Machine-learning estimates, not calculations

surrogate HSE06 hybrid DFT predicts that the complex formed by Au incorporated on the C sublattice and a Si monovacancy in 4H-SiC has a complex binding energy for Fermi energy at mid-gap (positive means attraction) of 4.45 eV.